# Neural-network predictions for materials that may not exist (not first-principles results)

When MnPd6Ag (P4/mmm) is calculated with ML-DFT (PBEsol), the shear modulus G is 54 GPa.